Surrogate-model predictions

ML-r²SCAN+rVV10 predicts that the YMg(111)/PdSb2(100) interface has a work of separation W_sep of 2.76 J m⁻².

ML-r²SCAN+rVV10 predicts that Fm-3m ScSe(100) on Pbcn V2C(111) has a work of separation W_sep of 2.56 J m⁻².